Surrogate-model predictions

CaGa2As2(10-14) grown on Li3N(11-20)
functional: ML-estimated r2SCAN+rVV10
separation work: 1.4 J/m2